Estimates from a network trained on simulations for known or invented materials:

Crystal & Space group & Case & Theory & Remark & Result \\
\hline
TaBi/a-SiO$_2$ interface & - & - & ML-r²SCAN & a learned potential made the glass; this method failed a lab check & eWF 4.08 eV \\
V3O & C2/m & - & ML-GGA-PBEsol & - & E$_{form}$ -1.09 eV/atom \\
GaCo$_2$Ti$_2$ & Pmma & - & ML-r²SCAN & - & unscreened plasma frequency 2.76 eV \\
Y4ZrAlCoSi6 & Cmmm & (110) surface & ML-r²SCAN & - & workfunction 3.67 eV \\
monolayer HfSe$_2$/Tl(10$\bar{1}$0) interface & - & - & ML-r2SCAN+rVV10 with HSE06 band edges & this method failed a lab check & Schottky barrier to the conduction band 0.18 eV \\
Cu$_4$CrZn$_{35}$MgO$_{39}$ & P3m1 & - & ML-r²SCAN & - & E$_{form}$ -1.54 eV/atom \\
SbP$_3$O$_9$ & P$\bar{1}$ & (010) facet, from the bulk band edges & ML-r²SCAN & - & ionisation energy 8.95 eV \\
amorphous Sn67Co33 oxide & - & - & ML-r2SCAN with HSE06's shift & a learned potential made the glass; this method failed a lab check & estimated Tauc gap 2.54 eV \\
AgNi$_3$Si$_6$ & R$\bar{3}$m & (01$\bar{1}$5) facet & ML-r²SCAN & - & workfunction 4.75 eV \\
monolayer ZrS$_3$/Au(100) interface & - & - & ML-r2SCAN+rVV10 & - & unrelaxed separation energy per unit area 0.63 J m⁻² \\
WZnYNaO$_6$ & P2$_1$ & - & ML-r²SCAN & - & hole effective mass m$_h$* 3.7 m0 \\
crystalline Hf$_3$Ir/a-ZrO$_2$ interface, interfacial oxygen 4.5 nm⁻² & - & - & ML-r²SCAN & a learned potential made the glass & unrelaxed interfacial separation energy per unit area 4.37 J m⁻² \\
ScRhCr2C & P4/mmm & - & ML-r²SCAN & - & E$_{form}$ -0.30 eV/atom \\
Pd$_2$Sc$_6$C & P2$_1$/c & - & ML-r²SCAN & - & estimated E$_{gap}$ 0.00 eV \\
Li2AgSb & F-43m & (110) surface, from the bulk band edges & ML-HSE & - & ionisation energy 3.74 eV \\
VAg$_2$LiO$_4$ & P2/c & (010) facet & ML-r2SCAN+rVV10 & - & ionisation energy 5.68 eV \\
amorphous Zn63Ge25Ga7Zr5 oxide & - & - & ML-r2SCAN+rVV10 & a learned potential made the glass & energy of formation -1.79 eV/atom \\
Sb/a-ZrO$_2$ interface, interfacial oxygen 2 nm⁻² & - & - & ML-r²SCAN & a learned potential made the glass & unrelaxed interfacial separation energy per unit area 1.32 J m⁻² \\
Sc$_3$TlS$_5$ & P$\bar{1}$ & vacancy-mediated Tl self-diffusion, ion charge: 2, path: the easiest & ML-r2SCAN+rVV10 on a learned potential's paths & - & diffusion barrier 0.94 eV \\
C$_6$H$_{10}$O$_6$ & C2 & - & ML-r²SCAN & - & estimated E$_{gap}$ 5.15 eV \\
a-Ge$_{0.04}$P$_{0.01}$Te$_{0.04}$Se$_{0.91}$ & - & - & ML-r2SCAN with HSE06's shift & a learned potential made the glass; this method failed a lab check & estimated Tauc gap 1.40 eV \\
InS$_2$ & Cm & - & ML-r2SCAN+rVV10 & - & static ε$_r$ 13.7 \\
Mn dissolved in Cu at 850 K & - & - & ML-r²SCAN & - & ΔG$_{seg}$ at grain boundaries -0.23 eV \\
CoAl(110)/TeO$_2$(101) & - & - & ML-r2SCAN+rVV10 with HSE06 band edges & - & Schottky barrier to the conduction band 1.71 eV \\